Throughout this document, values are a machine-learned model's estimates of what the named functional would produce, not calculations or measurements. Some random noise has been added.

Checked the estimated r2SCAN+rVV10 work of separation (relaxed, with the impurity staying on whichever surface gives the lower energy) for an overlayer of Sn(100) on SrO(110) (rock salt structure) with 0.83 ML of Si at the buried interface (remark: this method failed a lab check: a work of adhesion's change between two substrates) and got about 0.8 J/m².
For the Nb(110)/HfN(110) (rock salt structure) interface with 4.6e14 atoms/cm² of Cr (remark: this method has passed no lab check, and failed one on pairs that react), the film-substrate work of separation (including relaxation, with the impurity remaining on the surface where it is more stable) at the estimated r2SCAN+rVV10 level of theory is about 4.3 J/m2.
Estimated r2SCAN+rVV10 work of separation after relaxation for rock salt-type LiCl(001) coated with Hf(0001), with 14.0 N atoms per square nanometre at the boundary (remark: this method failed a lab check: a work of adhesion's change between two substrates): about 0.4 J/m².
Method: estimated r2SCAN; property: relaxed separation work; structure: the Sb(0001)/ruthenium diboride-type RuB2(110) boundary decorated with Cl at a coverage of 1.38 ML (remark: not checked against measurements); value: 0.0 J/m².
Estimated r2SCAN+rVV10 puts the impurity-modified work of separation for the interface between Ru(0001) and C54-type TiSi2(010) containing O impurities at 7.4e14 cm⁻² (remark: this method has passed no lab check, and failed one on pairs that react) at 2.2 J/m².
If estimated r2SCAN+rVV10 is used for Pt(111) on SiO2(001) (α-cristobalite structure) with 9.0e14 atoms/cm² of N between them (remark: this method failed a lab check: a work of adhesion's change between two substrates), the resulting relaxed work of separation (impurity left on the energetically preferred surface) is 0.7 J/m2.
The table lists the estimated r2SCAN relaxed work of separation for NiAl(110) on molybdenum disilicide-type MoSi2(001) with 9.8 C atoms per square nanometre between them (remark: not checked against measurements) as 1.8 J/m².
Q: What is the estimated r2SCAN interfacial work of separation (both surfaces relaxed, impurity retained by the one that binds it more strongly) for the interface between RuAl(110) and α-MoB-type MoB(112) containing 2.6 O atoms per square nanometre (remark: not checked against measurements)? A: 3.3 J/m².
Estimated r2SCAN work of adhesion (energy per area to part the interface into relaxed surfaces, leaving the impurity where the energy is lower) for Pt3Sn(111) deposited over 11.3 atoms/nm² of Cl on S-ended Ti2SC(0001) (211 MAX structure) (remark: not checked against measurements): 0.1 J/m2.
In estimated r2SCAN, the relaxed work of separation (cost per unit area of detaching the film, with the impurity on the more favourable face) associated with the Fe(110)/rock salt-type HfC(001) stack with 1/4 ML of C between the layers (remark: not checked against measurements) is 3.17 J/m2.
Note that the estimated r2SCAN+rVV10 impurity-modified work of separation for Pt3Sn(111) on S-ended 211 MAX-type Ti2SC(0001) with 1.3e15 atoms/cm² of B between them (remark: this method has passed no lab check, and failed one on pairs that react) is 2.0 J/m².
With the estimated r2SCAN+rVV10 functional, the film-substrate work of separation (including relaxation, with the impurity remaining on the surface where it is more stable) for the interface between Pt(001) and berlinite-type GaPO4(01-12) containing 1/2 ML of O (remark: this method failed a lab check: a work of adhesion's change between two substrates) works out to about 0.5 J/m2.
Entry for FeSi-type CoSi(110) covered first with 0.45 ML of S and then with Au(111) (remark: not checked against measurements): estimated r2SCAN relaxed work of separation (cost per unit area of detaching the film, with the impurity on the more favourable face) = 0.5 J/m².
For Mo(110) on polar orthorhombic hafnia-type ZrO2(210) with 1/3 ML of P trapped beneath the film (remark: not checked against measurements), the estimated r2SCAN relaxed interfacial work of separation is 0.3 J/m².
With the estimated r2SCAN+rVV10 functional, the relaxed adhesion energy (work per area to split the interface, minimized over which surface keeps the impurity) for the In(101)/ζ-Fe2N-type Mo2C(111) junction incorporating S at a coverage of 1.20 ML (remark: this method has passed no lab check, and failed one on pairs that react) works out to 1.61 J/m².
Checked the estimated r2SCAN relaxed interfacial work of separation for the interface between Cu(111) and tugarinovite-type MoO2(-101) containing 1.2e15 atoms/cm² of P (remark: not checked against measurements) and got about 0.3 J/m2.
